Surrogate-model predictions

wurtzite AlN, interstitial oxygen beside a rhenium atom occupying an aluminum site / ML-HSE06 / energy gain upon Re_Al(+1) + O_i(0) → Re_Al–O_i(+1) 1.2 eV